Learned estimates of DFT results for real and hypothetical materials.

ML-r2SCAN meta-GGA run on Au5CdB (P4/mmm) finished: resistivity ρ at 300 K = 12 μΩ-cm